Surrogate-model predictions

surrogate HSE06 gives the Fe_Al–Te_O pair in alpha-Al2O3 (remark: shallow levels aren't counted) a transition level above valence band (-1/-2) of 7.29 eV.